# Properties predicted by machine learning for possibly hypothetical materials

Q: What does ML-HSE06 give for Sr3PbSe3S (space group Pm-3m)?
A: The volume is 30.5 Å³/atom.

Task: estimate the ML-r2SCAN shifted to the HSE06 gap result for K2Al2O(VO4)2 (space group Cm).
Answer: efficiency of an ideal solar cell 0.5 μm thick by direct absorption 0.0 %